We used a machine-learned model to estimate what the named method would give for every value below; these are not calculations or measurements. Some random noise has been added.

What does ML-predicted HSE06 give for the pair binding energy for neutral defects (> 0 is attractive) of the Ge-Ta pair (Ge_La–Taᵢ) in rhombohedral perovskite LaAlO₃? about 5.55 eV.
Based on ML-predicted HSE06, the binding energy (positive if they attract) (between neutral defects) for a pair made of Br incorporated on the As sublattice and the F interstitial in zincblende BAs is estimated at about 2.9 eV.
Within ML-predicted HSE06, the binding energy (positive if they attract) (between neutral defects) for Au on Zn's site next to interstitial Fe in ZnTe (F-43m) comes to 2.28 eV.
Note that the ML-predicted HSE06 binding energy (positive if they attract) (between neutral defects) for the (P_{S}–Re_{Mo}) defect complex in molybdenite (molybdenum disulfide) (P6_3/mmc, No. 194) is 0.72 eV.
Turning to the P-Cu pair (P_O–Cu_i) in α-tin monoxide, the ML-predicted HSE06 binding energy Eb for neutral pair from neutral constituents (isolated defects minus complex) amounts to about 1.22 eV.
In the ML-predicted HSE06 description of a vacancy of As next to Hf on Al's site in zinc-blende AlAs (F-43m), the Eb (> 0 is attractive) for neutral defects is about 1.31 eV.
